Approximate values: calculated results with some random noise added.

We consider a bilayer with BiTeBr on top of MoTe2 (remark: unreliable, as it has next to no gap; this method failed a lab check: barrier for holes), for which the approximate r²SCAN+rVV10 with HSE06 band edges hole barrier from the lower sheet into the upper is 1.4 eV.
The approximate r²SCAN+rVV10 with HSE06 band edges number for the hole barrier from the lower sheet into the upper of PtTeS on WSe2 (remark: unreliable, as it has next to no gap; this method failed a lab check: barrier for holes) is 0.85 eV.
Property: hole barrier from the lower sheet into the upper; system: PdS2 on HfSe2 (remark: this method failed a lab check: barrier for holes); approximate r²SCAN+rVV10 with HSE06 band edges value: about 0.23 eV.
[approximate r²SCAN+rVV10 with HSE06 band edges] The hole barrier from the lower sheet into the upper for LaOBr on SnS2 (remark: this method failed a lab check: barrier for holes) is 0.5 eV.
For reference, the approximate r²SCAN+rVV10 with HSE06 band edges hole barrier from the lower sheet into the upper for a bilayer with WTe2 on top of PbI2 (remark: this method failed a lab check: barrier for holes) is about -2.10 eV.
Entry for a bilayer with BiOCl on top of CdI2 (remark: this method failed a lab check: barrier for holes): approximate r²SCAN+rVV10 with HSE06 band edges hole barrier from the lower sheet into the upper = about 1.42 eV.
